# Neural-network predictions for known or invented materials (not simulated directly)

Calculations on RaC₂SSe₂ in P-3m1, trigonal with ML-r2SCAN+rVV10 yield a heat of formation of -0.51 eV atom⁻¹.
With ML-r²SCAN, we obtain for NbON in P2₁/c, monoclinic (remark: without LO-TO splitting) an ω_max(Γ) of 818 cm-1.